Rough figures, taken from calculations and perturbed at random.

The approximate DFT-r2SCAN functional places the energy at the substitutional site in the second Ge atomic layer relative to the main interface site for the GaAs/Ge(110) heterojunction with N replacing an interfacial Ge atom (2D concentration of 1.46×10¹⁴ atoms per cm²) at about 0.25 eV.
We consider C incorporated on As or P sites at the In0.5Ga0.5P/GaAs(001) heterojunction interface (2D concentration of 1.56×10¹⁴ atoms per cm²), for which the approximate DFT-r2SCAN energy change on moving the impurity from the main interface site to the P site in the second atomic layer of In0.5Ga0.5P is 0.02 eV.
If you need the interstitial site energy in the bulk-like region of Ge, referenced to the main interfacial site for Na as an interstitial at the interface of Ge on Si(110) (1.59×10¹⁴ per cm²), approximate DFT-r2SCAN gives about 0.00 eV.
Turning to Al incorporated on Ge or Si sites at the boundary between the Ge layer and the underlying Si(110) (2D concentration of 1.59×10¹⁴ atoms per cm²), the approximate DFT-HSE06 relative energy E_rel on an interior Ge lattice site (main interface site taken as zero) amounts to -0.05 eV.
For a system consisting of the Si-on-Si0.75Ge0.25(001) heterojunction with Zn incorporated on an interfacial Ge or Si lattice site (2D concentration of 1.66×10¹⁴ atoms per cm²) (remark: the alloy is an ordered stand-in), the approximate DFT-r2SCAN energy difference (Ge site in the 3rd atomic plane of Si0.75Ge0.25 minus main interface site) is 0.1 eV.
Density functional theory with approximate DFT-r2SCAN puts the energy at the N site in bulk GaN relative to the main interface site for selenium substituted for nitrogen at the interface of Al0.25Ga0.75N grown on GaN(0001) (2D concentration of 2.85×10¹⁴ atoms per cm²) at 0.06 eV.
[approximate DFT-HSE06] The energy at the Ge site in bulk Si0.25Ge0.75 relative to the main interface site for bismuth replacing germanium or silicon at the interface between the Ge layer and the Si0.25Ge0.75(001) substrate (2D concentration of 1.59×10¹⁴ atoms per cm²) (remark: the alloy is an ordered stand-in) is about 0.04 eV.
